Machine-learning estimates, not calculations

Task: estimate the ML-predicted r2SCAN+rVV10 result for Pm-3m NiAl(110) on I41/amd Sn(101).
Answer: ideal work of separation (W_sep) 1.75 J/m^2

Task: estimate the ML-predicted r2SCAN+rVV10 result for P63/mmc Ti2InN(0001) on C2/m Pt3Si(110).
Answer: ideal work of separation (W_sep) 5.45 J/m^2

Task: estimate the ML-predicted r2SCAN+rVV10 result for P63/mmc TaS2(0001) on a R-3m Sb2Te3(0001) substrate (remark: this method failed a lab check: work of separation).
Answer: ideal work of separation (W_sep) 0.33 J/m^2

Task: estimate the ML-predicted r2SCAN+rVV10 result for P63/mmc Ti(10-11) on a Fm-3m Pd(100) substrate.
Answer: ideal work of separation (W_sep) 5.9 J/m^2

Q: What does ML-predicted r2SCAN+rVV10 give for F-43m CdSe(111)A on P63/mmc Li3P(0001)?
A: The ideal work of separation (W_sep) is 1.17 J/m^2.

Q: What does ML-predicted r2SCAN+rVV10 give for Fm-3m NaF(100) on a R-3 Y6WO12(11-20) substrate?
A: The ideal work of separation (W_sep) is 0.59 J/m^2.

Task: estimate the ML-predicted r2SCAN+rVV10 result for Fm-3m Ir(110) on a Pnma Ca2GeO4(010) substrate (remark: this method failed a lab check: work of separation).
Answer: ideal work of separation (W_sep) 1.37 J/m^2

Task: estimate the ML-predicted r2SCAN+rVV10 result for Fm-3m MgO(100) on a Fm-3m Li2Te(110) substrate.
Answer: ideal work of separation (W_sep) 0.33 J/m^2

Q: What does ML-predicted r2SCAN+rVV10 give for Fddd TiSi2(111) on a P63/mmc Ti3Al(10-10) substrate?
A: The ideal work of separation (W_sep) is 3.9 J/m^2.

Q: What does ML-predicted r2SCAN+rVV10 give for I4/mmm XeF2(101) on I-4 ZnGa2Te4(100)?
A: The ideal work of separation (W_sep) is 0.15 J/m^2.

Task: estimate the ML-predicted r2SCAN+rVV10 result for Pm-3m RuAl(110) on a R-3m KTbS2(0001) substrate (remark: this method failed a lab check: work of separation).
Answer: ideal work of separation (W_sep) 0.38 J/m^2

Q: What does ML-predicted r2SCAN+rVV10 give for F-43m GaAs(100) on a Fm-3m LiBr(100) substrate?
A: The ideal work of separation (W_sep) is 0.46 J/m^2.

Task: estimate the ML-predicted r2SCAN+rVV10 result for NiAl(110) on LaGaO3(010) (orthorhombic perovskite structure) (remark: this method failed a lab check: a work of adhesion's change between two substrates).
Answer: separation work 2.02 J/m^2

Task: estimate the ML-predicted r2SCAN+rVV10 result for P63/mmc Hf3Al3C5(0001) on a Fd-3m LaPt2(100) substrate.
Answer: ideal work of separation (W_sep) 3.18 J/m^2

Q: What does ML-predicted r2SCAN+rVV10 give for Pm-3m YbHg(100) on a R-3c LaAlO3(10-14) substrate (remark: this method failed a lab check: work of separation)?
A: The ideal work of separation (W_sep) is 1.53 J/m^2.

Q: What does ML-predicted r2SCAN+rVV10 give for Fm-3m DyH2(110) on P-6m2 WC(10-11)?
A: The ideal work of separation (W_sep) is 2.78 J/m^2.

Q: What does ML-predicted r2SCAN+rVV10 give for Cmcm BaPd(010) on an I-42d CuBS2(110) substrate (remark: this method failed a lab check: work of separation)?
A: The ideal work of separation (W_sep) is 1.12 J/m^2.

Q: What does ML-predicted r2SCAN+rVV10 give for P63mc Ru7B3(0001) on a Pm-3n Nb3Au(111) substrate?
A: The ideal work of separation (W_sep) is 5.93 J/m^2.

Task: estimate the ML-predicted r2SCAN+rVV10 result for Cmcm Nb2B3(010) on a C2 Ni5Ge3(100) substrate.
Answer: ideal work of separation (W_sep) 4.69 J/m^2

Task: estimate the ML-predicted r2SCAN+rVV10 result for Fm-3m Cu(100) on a Fd-3m LaRh2(110) substrate.
Answer: ideal work of separation (W_sep) 3.13 J/m^2

Q: What does ML-predicted r2SCAN+rVV10 give for Fm-3m CoSi2(111) on a P4/mmm FePt(001) substrate?
A: The ideal work of separation (W_sep) is 4.04 J/m^2.

Task: estimate the ML-predicted r2SCAN+rVV10 result for Fm-3m YP(100) on an I-42d MgSiAs2(110) substrate (remark: this method failed a lab check: work of separation).
Answer: ideal work of separation (W_sep) 0.93 J/m^2

Task: estimate the ML-predicted r2SCAN+rVV10 result for P42/mnm MoO2(101) on a P6222 NbGe2(0001) substrate.
Answer: ideal work of separation (W_sep) 2.19 J/m^2

Task: estimate the ML-predicted r2SCAN+rVV10 result for Pm-3m SrMg(100) on a R-3m KPrS2(10-14) substrate (remark: this method failed a lab check: work of separation).
Answer: ideal work of separation (W_sep) 0.84 J/m^2

Q: What does ML-predicted r2SCAN+rVV10 give for Im-3m Nb(100) on P21/m Nb2Se3(10-1)?
A: The ideal work of separation (W_sep) is 2.55 J/m^2.

Task: estimate the ML-predicted r2SCAN+rVV10 result for Fm-3m Pt(110) on a Pm-3m VTc(100) substrate.
Answer: ideal work of separation (W_sep) 5.94 J/m^2

Task: estimate the ML-predicted r2SCAN+rVV10 result for I-4 Zr3Te(110) on P-42m AgIn5Se8(001) (remark: this method failed a lab check: work of separation).
Answer: ideal work of separation (W_sep) 3.2 J/m^2

Q: What does ML-predicted r2SCAN+rVV10 give for Fd-3m C(110) on a Fm-3m Ar(111) substrate?
A: The ideal work of separation (W_sep) is 0.22 J/m^2.

Q: What does ML-predicted r2SCAN+rVV10 give for Pnma SrZrO3(001) on I-42d CuGaTe2(110)?
A: The ideal work of separation (W_sep) is 0.81 J/m^2.

Q: What does ML-predicted r2SCAN+rVV10 give for Zr(0001) on VN(110) (rock salt structure) (remark: this method has passed no lab check, and failed one on pairs that react)?
A: The separation work is 4.79 J/m^2.

Q: What does ML-predicted r2SCAN+rVV10 give for F-43m LiAlSi(110) on I4/mcm SrS2(001)?
A: The ideal work of separation (W_sep) is 1.93 J/m^2.

Q: What does ML-predicted r2SCAN+rVV10 give for I4/mcm Ni2B(101) on an I4/mcm Nb5Si3(100) substrate?
A: The ideal work of separation (W_sep) is 4.51 J/m^2.